| compound | space group | theory | zero point energy [meV/atom] |
|---|---|---|---|
| GaSi3Cl3N | Pm | ML-DFT-r2SCAN | 54 |
| NiPtHfO6 | P42nm | ML-DFT-r2SCAN | 67 |
| hexagonal Rb3Cr2Cl9 | P6_3/mmc, no. 194 | ML-r²SCAN+U+rVV10 | 30 |
| triclinic BaAg2SiSe3S | P1, no. 1 | ML-r²SCAN+rVV10 | 29 |